Crystal & Space group & Functional & High-frequency dielectric constant ε$_{∞}$ \\
\hline
FeLiP$_{2}$O$_{7}$ & Aem2 & ML-hybrid DFT (HSE06) & 2.94 \\